ML estimates (not calculations):

| Compound | Space group | Case | Functional | Remark | Result |
|---|---|---|---|---|---|
| In1 K1 Se2 | I-42d | In on the K site, growth conditions giving the lowest defect formation energy | ML-r2SCAN with HSE06 band edges | further charges may be stable | E<sub>form</sub> (E<sub>F</sub> at midgap) 0.85 eV |
| β-(Al<sub>0.75</sub>Ga<sub>0.25</sub>)<sub>2</sub>O<sub>3</sub>/β-(In<sub>0.125</sub>Ga<sub>0.875</sub>)<sub>2</sub>O<sub>3</sub>, strained to β-Ga<sub>2</sub>O<sub>3</sub> (001) | - | - | an ML model of a dielectric-dependent hybrid+SOC | this method failed a lab check | CBO (β-In<sub>0.25</sub>Ga<sub>1.75</sub>O<sub>3</sub> relative to β-Al<sub>1.5</sub>Ga<sub>0.5</sub>O<sub>3</sub>) -1.43 eV |
| glassy 59.9ZrO<sub>2</sub>-33.2TiO<sub>2</sub>-7Nb<sub>2</sub>O<sub>5</sub> (mol%) | - | - | ML-r2SCAN+rVV10 | a learned potential made the glass | density ρ 4.97 g/cc |
| Th2CoCu | Amm2 | - | ML-r2SCAN | - | K<sub>0</sub> 84 GPa |